All results below come from a machine-learned surrogate that estimates what the named method would give; none is a calculation or measurement. Some random noise has been added.

The pair stabilization energy (energy saved by combining two neutral defects into a neutral complex) for SiGe, ordered as zinc blende (the real alloy is random) with the Ag_i defect sitting right next to a single B atom replacing Si, according to ML-HSE06, is about 1.10 eV.
For one Pd atom in an interstitial position at the interface between Mo and Ge(110) (remark: an idealized interface), the ML-r2SCAN minimum segregation energy (interface minus semiconductor interior, at the most favourable site) is -2.5 eV.
Note on rock salt-type NaCl(001) coated with TiN(001), with S at an areal density of 11.6 nm^-2 at the boundary (remark: this method failed a lab check: a work of adhesion's change between two substrates): relaxed interfacial work of separation with ML-r2SCAN+rVV10 is 0.4 J/m².
The binding energy (neutral pair relative to its separate neutral parts, positive if bound) for the La monovacancy and a single Br atom replacing O in adjacent positions in the La2O3 (P-3m1) lattice, according to ML-HSE06, is 4.93 eV.
Based on ML-r2SCAN, the segregation energy (dopant energy at the best interface site minus that inside the semiconductor) for an interface between WGe2 and Ge(111) containing Be occupying one Ge site (remark: an idealized interface) is estimated at about -0.86 eV.
Density functional theory with ML-HSE06 puts the pairwise binding energy for the Sn_Zn substitutional defect in the first coordination shell of an interstitial Cl atom in zinc-blende ZnSe (remark: all defects neutral) at about 2.77 eV.
